largely disordered Ni3Zr on amorphous HfO2 with 7 O/nm² between them
functional: ML-r²SCAN
remark: a learned potential made the glass; this method failed a lab check
WF_eff: 4.25 eV

crystalline RuPt–a-HfSiO4 interface
functional: ML-r²SCAN
remark: a learned potential made the glass; this method failed a lab check
WF_eff: 5.34 eV

crystalline CdNb–a-Al2O3 interface
functional: ML-r²SCAN
remark: a learned potential made the glass; this method failed a lab check
WF_eff: 3.91 eV

Rh3Ni on amorphous SiO2
functional: ML-r²SCAN
remark: a learned potential made the glass; this method failed a lab check
WF_eff: 4.63 eV